Machine-learning estimates, not calculations

formula; theory; remark; result
Im-3m Nb (100) with a Pm-3m YAg (111) overlayer; surrogate r²SCAN+rVV10; -; work per unit area to separate the interface into two free surfaces 2.7 J/m2
I4/m Ti5Se4 (110) with a P6_3/mmc Nb2GaC (0001) overlayer; surrogate r²SCAN+rVV10; -; work per unit area to separate the interface into two free surfaces 2.42 J/m2
Pm-3m YPt3 (100) with a Pmmn RuB2 (001) overlayer; surrogate r²SCAN+rVV10; -; work per unit area to separate the interface into two free surfaces 4.64 J/m2
Pm-3n Nb3Au (100) with a P6_3/mmc Ti3AlC2 (0001) overlayer; surrogate r²SCAN+rVV10; -; work per unit area to separate the interface into two free surfaces 4.33 J/m2
Pnma SrRuO3 (010) with a Fm-3m YSe (100) overlayer; surrogate r²SCAN+rVV10; -; work per unit area to separate the interface into two free surfaces 4.5 J/m2
film of Sr (111) on Mg-terminated KMgF3 (001); surrogate r²SCAN+rVV10; this method failed a lab check: a work of adhesion's change between two substrates; reversible work per unit area to separate the interface into two free surfaces 0.41 J/m2
I4_1/a SrZnF4 (001) with a Pm-3m ScRh3 (100) overlayer; surrogate r²SCAN+rVV10; this method failed a lab check: work of separation; work per unit area to separate the interface into two free surfaces 1.41 J/m2
F-43m DyNiSb (100) with an Immm Ti3B4 (001) overlayer; surrogate r²SCAN+rVV10; this method failed a lab check: work of separation; work per unit area to separate the interface into two free surfaces 2.67 J/m2
P4mm BaTiO3 (100) with a Pm-3m ErMg (110) overlayer; surrogate r²SCAN+rVV10; this method failed a lab check: work of separation; work per unit area to separate the interface into two free surfaces 2.6 J/m2
Pm-3m VTc(110) on C2/m CuAl(001); surrogate r²SCAN+rVV10; -; work per unit area to separate the interface into two free surfaces 3.99 J/m2
Im-3m Li (111) with a Fd-3m LiZn (111) overlayer; surrogate r²SCAN+rVV10; -; work per unit area to separate the interface into two free surfaces 1.13 J/m2
P6_3/mmc Tm (0001) with a R-3m PdCoO2 (0001) overlayer; surrogate r²SCAN+rVV10; -; work per unit area to separate the interface into two free surfaces 6.53 J/m2
Fm-3m Ca (111) with an I4/mmm MoSi2 (110) overlayer; surrogate r²SCAN+rVV10; -; work per unit area to separate the interface into two free surfaces 2.15 J/m2
P42/nmc Nb4O5(101) on Pmmn TaNi3(010); surrogate r²SCAN+rVV10; -; work per unit area to separate the interface into two free surfaces 3.28 J/m2
Cmce KO (111) with a P6/mmm TaB2 (10-11) overlayer; surrogate r²SCAN+rVV10; this method failed a lab check: work of separation; work per unit area to separate the interface into two free surfaces 0.51 J/m2
I41/amd YSi2(001) on Cmcm NiB(010); surrogate r²SCAN+rVV10; -; work per unit area to separate the interface into two free surfaces 2.49 J/m2
I41/amd LuVO4(100) on I41/a HfGeO4(103); surrogate r²SCAN+rVV10; -; work per unit area to separate the interface into two free surfaces 1.12 J/m2
P4/mbm RbAlF4 (001) with a P4_2/mmc PtS (101) overlayer; surrogate r²SCAN+rVV10; -; work per unit area to separate the interface into two free surfaces 0.14 J/m2
Fm-3m Ni (100) with a R-3m LiPb (11-20) overlayer; surrogate r²SCAN+rVV10; -; work per unit area to separate the interface into two free surfaces 2.49 J/m2
P6/mmm TaB2 (10-11) with a Pm-3m HoMg (110) overlayer; surrogate r²SCAN+rVV10; -; work per unit area to separate the interface into two free surfaces 2.85 J/m2
I-42m NiSi3P4 (100) with an I4/mcm Fe2B (001) overlayer; surrogate r²SCAN+rVV10; this method failed a lab check: work of separation; work per unit area to separate the interface into two free surfaces 3.2 J/m2
I4_1md NbP (001) with a Fm-3m YH2 (111) overlayer; surrogate r²SCAN+rVV10; -; work per unit area to separate the interface into two free surfaces 2.83 J/m2
Hf(0001) on CaWO4(001) (scheelite structure); surrogate r²SCAN+rVV10; this method failed a lab check: a work of adhesion's change between two substrates; reversible work per unit area to separate the interface into two free surfaces 2.16 J/m2
film of Cr (110) on TiSi (110); surrogate r²SCAN+rVV10; this method has passed no lab check, and failed one on pairs that react; reversible work per unit area to separate the interface into two free surfaces 3.57 J/m2